Predictions of a model fitted to DFT for possibly hypothetical materials.

crystal; symmetry; case; theory; remark; result
O2SScY; P2_1/m, monoclinic; S vacancy (V_S), at the chemical potential limit most favorable to the defect; ML-r²SCAN with HSE06 band edges; further charges may be stable; formation energy with the Fermi level at midgap 1.32 eV
Ga2O3 (gallium oxide); C2/m, monoclinic; O-site N (N_O), at the chemical potential limit most favorable to the defect; ML-r²SCAN with HSE06 band edges; further charges may be stable; formation energy with the Fermi level at midgap 2.01 eV
Mg3SrSe4 (magnesium strontium selenide); P2/c, monoclinic; Se-site F (F_Se); an ML model of the study of a defect (r²SCAN, against HSE06's band edges, with one trapped carrier's self-interaction removed); further charges may be stable; defect formation energy E_f (EF at midgap, most favorable chemical potentials) 0.33 eV
CsHoK2O8P2; P-3m1, trigonal; Ho-site Mg (Mg_Ho), at the chemical potential limit most favorable to the defect; ML-r²SCAN with HSE06 band edges; further charges may be stable; formation energy with the Fermi level at midgap -0.82 eV
Ga3AlSb4; P-43m; In on Ga's site, in the growth that favours it most; ML-r²SCAN+rVV10 with HSE06 band edges; further charges may be stable; formation energy with the Fermi level at midgap 0.08 eV
As4Ba5P6Sn5; Cm, monoclinic; Sn vacancy (V_Sn), at the chemical potential limit most favorable to the defect; ML-r²SCAN+rVV10 with HSE06 band edges; further charges may be stable; formation energy with the Fermi level at midgap 1.26 eV
BaSr3Mg17P14 (barium strontium magnesium phosphide); P4_2/mcm, tetragonal; H interstitial (H_i); an ML model of the study of a defect (r²SCAN, against HSE06's band edges); further charges may be stable; defect formation energy E_f (EF at midgap, most favorable chemical potentials) 1.06 eV
InAl2P3 (indium aluminum phosphide); Cc, monoclinic; H interstitial (H_i), at the chemical potential limit most favorable to the defect; ML-r²SCAN with HSE06 band edges; further charges may be stable; formation energy with the Fermi level at midgap 1.91 eV
SbPO4; I-4; interstitial O, in the growth that favours it most; ML-r²SCAN with HSE06 band edges; further charges may be stable; formation energy with the Fermi level at midgap 1.64 eV
Rb3KO2 (rubidium potassium oxide); Ibam, orthorhombic; O-site F (F_O), at the chemical potential limit most favorable to the defect; ML-r²SCAN with HSE06 band edges; further charges may be stable; formation energy with the Fermi level at midgap 0.16 eV
Cu2In2S3Se; C2, monoclinic; H interstitial (H_i); an ML model of the study of a defect (r²SCAN, against HSE06's band edges); further charges may be stable; defect formation energy E_f (EF at midgap, most favorable chemical potentials) 1.36 eV
Hg2Ge2AsP3; C2; Al on Ge's site, in the growth that favours it most; ML-r²SCAN with HSE06 band edges; further charges may be stable; formation energy with the Fermi level at midgap 0.55 eV